Machine-learning estimates, not calculations

At the ML-predicted r2SCAN+rVV10 level, a film of hexagonal SrCuAs(0001) on tetragonal CuGaS2(110) shows a work of separation of 0.77 J m-2.